Machine-learning estimates, not calculations

HfH$_{2}$(112) (I4/mmm)/Re(0001) (P6$_{3}$/mmc) / ML-predicted r2SCAN+rVV10 / work of separation 3.5 J/m2
LaMg$_{2}$(110) (Fd$\bar{3}$m)/NiSb$_{2}$(010) (Pnnm) / ML-predicted r2SCAN+rVV10 / work of separation 2.12 J/m2
AgAlTe$_{2}$(110) (I$\bar{4}$2d)/ZnTe(110) (F$\bar{4}$3m) / ML-predicted r2SCAN+rVV10 / work of separation 0.85 J/m2
Ti(10$\bar{1}$1) (P6$_{3}$/mmc)/InSe(0001) (R3m) / ML-predicted r2SCAN+rVV10 (remark: this method failed a lab check: work of separation) / work of separation 2.39 J/m2
AlAsO$_{4}$(01$\bar{1}$2) (P3$_{1}$21)/Sr$_{4}$As$_{2}$O(001) (I4/mmm) / ML-predicted r2SCAN+rVV10 / work of separation 1.56 J/m2
Cd$_{2}$GeAs$_{4}$(001) (Pnma)/MgSc$_{2}$S$_{4}$(100) (Fd$\bar{3}$m) / ML-predicted r2SCAN+rVV10 / work of separation 0.61 J/m2
V$_{8}$N(100) (P4$_{2}$/mnm)/DyNiSb(100) (F$\bar{4}$3m) / ML-predicted r2SCAN+rVV10 (remark: this method failed a lab check: work of separation) / work of separation 3.31 J/m2
Sb$_{2}$Te(0001) (P$\bar{3}$m1)/Pt$_{2}$B(0001) (P6$_{3}$/mmc) / ML-predicted r2SCAN+rVV10 / work of separation 1.82 J/m2
VP(10$\bar{1}$0) (P6$_{3}$/mmc)/ErMg(110) (Pm$\bar{3}$m) / ML-predicted r2SCAN+rVV10 / work of separation 2.69 J/m2
VIr$_{3}$(110) (Pm$\bar{3}$m)/SrBiO$_{3}$(10$\bar{1}$) (P2$_{1}$/c) / ML-predicted r2SCAN+rVV10 (remark: this method failed a lab check: work of separation) / work of separation 3.39 J/m2
TaB(111) (Cmcm)/Ta$_{3}$AlC$_{2}$(0001) (P6$_{3}$/mmc) / ML-predicted r2SCAN+rVV10 / work of separation 5.6 J/m2
TmAu(110) (Pm$\bar{3}$m)/PdGa(110) (P2$_{1}$3) / ML-predicted r2SCAN+rVV10 / work of separation 2.86 J/m2
Pd$_{13}$Te$_{3}$(111) (Fd$\bar{3}$m)/Hf$_{3}$Al$_{3}$C$_{5}$(0001) (P6$_{3}$/mmc) / ML-predicted r2SCAN+rVV10 / work of separation 3.92 J/m2
Ti$_{5}$Se$_{4}$(110) (I4/m)/Ru$_{2}$B$_{3}$(10$\bar{1}$2) (P6$_{3}$/mmc) / ML-predicted r2SCAN+rVV10 / work of separation 2.01 J/m2
P4/nmm SnO(001) on Pnma CaSnO3(001) / ML-predicted r2SCAN+rVV10 / work of separation 0.58 J/m2
Nb$_{3}$B$_{4}$(001) (Immm)/Ti$_{5}$Si$_{4}$(001) (P4$_{1}$2$_{1}$2) / ML-predicted r2SCAN+rVV10 / work of separation 4.28 J/m2
YbPd(111) (Pm$\bar{3}$m)/CdBr$_{2}$(0001) (P6$_{3}$mc) / ML-predicted r2SCAN+rVV10 (remark: this method failed a lab check: work of separation) / work of separation 0.65 J/m2
ScPt$_{3}$(111) (Pm$\bar{3}$m)/La$_{4}$Ti$_{3}$O$_{12}$(0001) (R$\bar{3}$) / ML-predicted r2SCAN+rVV10 (remark: this method failed a lab check: work of separation) / work of separation 1.84 J/m2
Pb(111) (Fm$\bar{3}$m)/C(111) (Fd$\bar{3}$m) / ML-predicted r2SCAN+rVV10 (remark: this method failed a lab check: work of separation) / work of separation 2.43 J/m2
Bi$_{2}$Sn$_{2}$O$_{7}$(110) (Fd$\bar{3}$m)/RbHoO$_{2}$(10$\bar{1}$4) (R$\bar{3}$m) / ML-predicted r2SCAN+rVV10 / work of separation 0.98 J/m2
V$_{2}$AlC(10$\bar{1}$0) (P6$_{3}$/mmc)/Pd$_{2}$B(010) (Pnnm) / ML-predicted r2SCAN+rVV10 / work of separation 2.43 J/m2
RbCaF$_{3}$(110) (Pm$\bar{3}$m)/CuAlSe$_{2}$(110) (I$\bar{4}$2d) / ML-predicted r2SCAN+rVV10 / work of separation 1 J/m2
TiSi$_{2}$(010) (Cmcm)/KCl(110) (Fm$\bar{3}$m) / ML-predicted r2SCAN+rVV10 (remark: this method failed a lab check: work of separation) / work of separation 0.57 J/m2
Pmmn Cu3Al(001) on Fd-3m NdMg2(111) / ML-predicted r2SCAN+rVV10 / work of separation 2.41 J/m2
Ba$_{2}$ZrO$_{4}$(001) (I4/mmm)/Ca$_{4}$Bi$_{2}$O(001) (I4/mmm) / ML-predicted r2SCAN+rVV10 / work of separation 0.63 J/m2
Fd-3m YRh2(110) on Cmcm ZrSi2(010) / ML-predicted r2SCAN+rVV10 / work of separation 4.55 J/m2
F-43m GaAs(100) on Pm-3m RbAu(100) / ML-predicted r2SCAN+rVV10 / work of separation 1.69 J/m2
Cr(110) (Im$\bar{3}$m)/NbIr$_{3}$(100) (Pm$\bar{3}$m) / ML-predicted r2SCAN+rVV10 / work of separation 5.42 J/m2
I41/amd YSi2(103) on Pnma InSbS3(001) / ML-predicted r2SCAN+rVV10 (remark: this method failed a lab check: work of separation) / work of separation 0.7 J/m2
R-3c TeO3(01-12) on R-3c LaAlO3(11-20) / ML-predicted r2SCAN+rVV10 / work of separation 3.15 J/m2
film of LiCoO2 (10-14) on ScAlN2 (100) [wurtzite (11-20)] / ML-predicted r2SCAN+rVV10 / work of separation 1.57 J/m2
NdZn(100) (Pm$\bar{3}$m)/YGa$_{2}$(0001) (P6/mmm) / ML-predicted r2SCAN+rVV10 / work of separation 2.42 J/m2